Task: estimate the ML-r2SCAN+rVV10 result for ordered Ba2Mg0.25Cd0.75Se3 (P21) (absolute temperature 300 K).
Answer: phonon thermal conductivity of the isotopically pure crystal 0.8 W/m·K